Calculated results with some random noise added

A complex of a Ca-for-Al substitution and a missing Al atom (CaAl–VAl) in α-Al2O3 [R-3c, no. 167] was studied in approximate HSE06 hybrid DFT (remark: Ca_Al–v_Al(-1) can rearrange into a lower defect; Ca_Al–v_Al can rearrange into a lower defect), where its (-1/-2) thermodynamic transition level below the conduction band edge equals 6.38 eV. Within approximate HSE06 hybrid DFT, Se at a substitutional site (SeSi) in diamond cubic Si is found to have a (+1/0) thermodynamic transition level below the conduction band edge of 0.25 eV. A complex of a C-for-P substitution and a missing P atom (CP–VP) in zincblende InP was studied in approximate HSE06 hybrid DFT, where its (+2/0) thermodynamic transition level below the conduction band edge equals 0.57 eV. Within approximate HSE06 hybrid DFT, a complex of a S-for-C substitution and a missing Si atom (SC–VSi) in 4H-SiC (remark: S_C–v_Si can rearrange into a lower defect) is found to have a (-1/-2) thermodynamic transition level below the conduction band edge of 0.68 eV. Within approximate HSE06 hybrid DFT, a N-for-O substitution (NO) in o-HfO2 [Pca21, no. 29] is found to have a (+3/+2) thermodynamic transition level below the conduction band edge of 4.61 eV. Within approximate HSE06 hybrid DFT, N on O's site next to Zn on In's site in bixbyite In2O3 [Ia-3] is found to have a (+3/+2) thermodynamic transition level below the conduction band edge of 0.71 eV. Within approximate HSE06 hybrid DFT, a complex of a B-for-Si substitution and a F-for-O substitution (BSi–FO) in hafnon (HfSiO4) is found to have a (+1/0) thermodynamic transition level below the conduction band edge of 6.67 eV. Be on Ga's site next to Li on Ga's site in beta-Ga2O3 [C2/m] was studied in approximate HSE06 hybrid DFT (remark: the host may rearrange around Be_Ga–Li_Ga(+2); the host may rearrange around Be_Ga–Li_Ga(+1)), where its (+2/+1) thermodynamic transition level below the conduction band edge equals 3.36 eV. A complex of B at a substitutional site and B at a substitutional site (BC–BC) in diamond (C) was studied in approximate HSE06 hybrid DFT, where its (-1/-2) thermodynamic transition level below the conduction band edge equals 2.3 eV. A complex of a Sc-for-Zr substitution and a Si-for-Zr substitution (ScZr–SiZr) in monoclinic ZrO2 was studied in approximate HSE06 hybrid DFT, where its (0/-1) thermodynamic transition level below the conduction band edge equals 4.51 eV. Within approximate HSE06 hybrid DFT, In on Zn's site next to interstitial H in zinc-blende ZnSe [F-43m] is found to have a (+2/0) thermodynamic transition level below the conduction band edge of 1.6 eV. Within approximate HSE06 hybrid DFT, a complex of an As-on-B antisite and an As-on-B antisite (AsB–AsB) in cubic BAs [F-43m, no. 216] is found to have a (+2/+1) thermodynamic transition level below the conduction band edge of 1.46 eV. Within approximate HSE06 hybrid DFT, Mn on Al's site in wurtzite AlN [P63mc] is found to have a (+2/+1) thermodynamic transition level below the conduction band edge of 4.73 eV. A complex of a Mg-for-Zn substitution and a missing O atom (MgZn–VO) in B4 ZnO was studied in approximate HSE06 hybrid DFT, where its (+2/0) thermodynamic transition level below the conduction band edge equals 0.85 eV. A complex of an O-for-S substitution and a missing W atom (OS–VW) in tungstenite (WS2) [P63/mmc, no. 194] was studied in approximate HSE06 hybrid DFT, where its (0/-1) thermodynamic transition level below the conduction band edge equals 1.83 eV. Within approximate HSE06 hybrid DFT, a complex of an Al-for-Hf substitution and a W-for-Hf substitution (AlHf–WHf) in HfZrO4 [Pc, no. 7] (an ordered alloy) is found to have a (+1/0) thermodynamic transition level below the conduction band edge of 2.02 eV.